1. NaBa₄B₃As₆ [Im-3m]: ML-r²SCAN mass per unit volume 4.5 g/cm^3
2. Ba₂FeH₆ [Fm-3m]: ML-r²SCAN spacing of the two lowest conduction bands in the spin channel of the CBM 0.2 eV
3. Ir(111) on NbB(010) (CrB structure): ML-r2SCAN+rVV10 interlayer distance at the interface 2.2 angstrom
4. Ca₂Mo₄As₃P [P-4m2]: ML-r²SCAN root mean square (RMS) electron velocity on the Fermi surface 3.8 ×10⁵ m/s
5. Gd₃CuS₆ [P-1]: ML-r2SCAN and HSE06 lattice contribution to the permittivity ε_latt 9
6. CuLuTe₄O₁₀ [P4₂/nbc]: ML-r2SCAN+U and HSE06 Δn 0.09
7. Ni₅Pd₂Pt₅ [C2/m]: ML-r²SCAN bulk/shear modulus ratio 2.7
8. ScAg₂Zn [I4/mmm]: ML-r²SCAN worst-axis resistivity scaling figure of merit ρ0 × λ 16 ×10⁻¹⁶ Ω m²